| crystal | symmetry | system | functional | E_vac − E_VBM [eV] |
|---|---|---|---|---|
| MnNa5O4 | Pmn21 | (110) surface, from the bulk band edges | ML-r2SCAN+U | 2.24 |
| MgLa2SiO6 | P21/c | (010) surface, from the bulk band edges | ML-DFT-HSE06 | 7.17 |
| Ca6BAs5 | P63/mcm | (10-11) surface, from the bulk band edges | ML-DFT-HSE06 | 3.54 |
| NpPuK2Sb2Se7 | Imm2 | (141) surface, from the bulk band edges | ML-DFT-HSE06 | 4.90 |
| Bi2CsF7 | C2/c | (11-1) surface, from the bulk band edges | ML-DFT-HSE06 | 7.76 |
| VAgS2 | P63/mmc | (0001) surface, from the bulk band edges | ML-DFT-r2SCAN | 3.90 |
| Al3LaMgO7 | P21 | (100) surface, from the bulk band edges | ML-DFT-HSE06 | 6.19 |
| ZnMg5O6 | C2/m | (131) surface, from the bulk band edges | ML-DFT-r2SCAN | 5.14 |
| Sb2S3 | C2/m | (001) surface, from the bulk band edges | ML-DFT-HSE06 | 5.94 |
| PbZrS3 | P21/c | (100) surface, from the bulk band edges | ML-r2SCAN+rVV10 | 5.12 |
| Al2Tl2SrSe7 | Cmcm | (110) surface, from the bulk band edges | ML-DFT-HSE06 | 5.79 |
| MnTiO4 | P42/m | (101) surface, from the bulk band edges | ML-r2SCAN+U+rVV10 | 7.61 |